# Properties predicted by machine learning for real and hypothetical materials (not first-principles results)

Q: What does ML-r2SCAN meta-GGA give for iodine in platinum at 550 K?
A: The grain boundary segregation free energy is -1.0 eV.